Estimated by a model fitted to DFT

surrogate DFT-r2SCAN run on hexagonal SiC in P6_3mc, interstitial Sr diffusion, 4H, charge state +2 finished: migration barrier = 2.2 eV